ML estimates.

With ML-r²SCAN, we obtain for Hf4InC2P (space group P-6m2) a shear modulus of 110 GPa.
With ML-r²SCAN, we obtain for Na₅Ho₄Ge₄O₁₆Br (space group #82) (remark: without LO-TO splitting) a highest zone-center phonon frequency of 829 cm⁻¹.
Calculations on a (110) slab of ordered Mg₀.₇₅Hg₀.₂₅Se (space group #31) (from the bulk band edges) with ML-r²SCAN yield an ionization potential of 6.36 eV.
With ML-GGA-PBEsol, we obtain for Sr3W2O7 (space group P21) a bulk modulus of 148 GPa.
With ML-r²SCAN, we obtain for amorphous WO₀.₂₅N₁.₈₃ (remark: a learned potential made the glass) a static dielectric constant of 19.5.
With ML-r²SCAN, we obtain for Ca₄O(PO₄)₂ (space group #4) a mean electron effective mass of 0.56 electron masses.
Calculations on Pt on Ga's site in GaAl3N4 (space group Pm) with ML-r2SCAN with HSE06 band edges (remark: further charges may be stable) yield a transition level above valence band (0/-1) of 2.73 eV.
With ML-r²SCAN, we obtain for ordered CsK₀.₅RbNa₀.₅SbF₆ (space group #35) (remark: without LO-TO splitting) a highest zone-center phonon frequency of 518 cm⁻¹.
Calculations on amorphous C₅₆H₄₄ (2.841 g/cm3) with ML-r2SCAN+rVV10 (remark: a learned potential made the glass) yield a Young's modulus of 563 GPa.
With ML-r2SCAN with HSE06 band edges, we obtain for the O-terminated diamond(111)/TaC interface (remark: this method failed a lab check) an electron barrier of 3.24 eV.
With ML-r2SCAN and r2SCAN+rVV10, we obtain for argyrodite Cu₈SiS₆ a static dielectric constant of 13.4.
Calculations on RbScW₂O₈ (rubidium scandium tungsten oxide) (space group #164) with ML-r²SCAN yield an electronic permittivity of 2.90.
With ML-r²SCAN, we obtain for Os₂FeNi₄AlB₂ (space group #139) a bulk modulus of 248 GPa.
With ML-r2SCAN, averaged at 300 K, over all directions, we obtain for LiIn₅S₈ (lithium indium sulfide) (space group #216) a mean hole mass of 1.69 mₑ.
Calculations on Au as a dilute alloying solute in Rh (space group #229) with ML-r²SCAN yield a heat of solution from its element of 0.78 eV.
Calculations on Mg3HfPd4 (space group I4/mmm) with ML-r²SCAN yield an estimated band gap of 0.00 eV.
With ML-r2SCAN+rVV10, quasi-harmonic to first order, we obtain for FeSbO₃ (space group #148) a mean linear thermal expansion at 300 K by r2SCAN of 9.8 10⁻⁶/K.
Calculations on BaRa₂Li₃B₃O₉ (space group #51) with ML-r²SCAN (remark: without LO-TO splitting) yield a highest zone-center phonon frequency of 1302 cm⁻¹.
Calculations on Rh₂AuSi (rhodium gold silicide) (space group #123) with ML-r²SCAN yield a plasma frequency of 5.47 eV.
With ML-r2SCANh, we obtain for Li₃Y₅Ti₆Nb₂O₂₆ (space group #3) (remark: without LO-TO splitting) a highest zone-center phonon frequency of 874 cm⁻¹.
Calculations on InRh₃Co₂O₃ (indium rhodium cobalt oxide) (space group #29) with ML-r2SCAN+rVV10 yield a formation energy of -0.70 eV per atom.
With ML-r2SCAN+rVV10 with HSE06 band edges, we obtain for Fm-3m CaF2(111) on Fm-3m SnTe(100) a valence offset (film less substrate) of -5.84 eV.
With ML-r²SCAN, we obtain for a film of crystalline Ir₃Hf on a-HfO₂, with 2 O/nm² at the interface (remark: a learned potential made the glass; this method failed a lab check) an effective work function of 4.57 eV.
Calculations on a film of crystalline Zr₃AlC₄ on a-Al₂O₃, with 2 O/nm² at the interface with ML-r²SCAN (remark: a learned potential made the glass) yield a unrelaxed work of separation of 3.01 J/m².